ML estimates for real and hypothetical materials (not first-principles results)

- Ba6La3O (barium lanthanum oxide) (Cmc21): ML-r2SCAN+rVV10 rms electron group velocity at EF 1.68 ×10⁵ m/s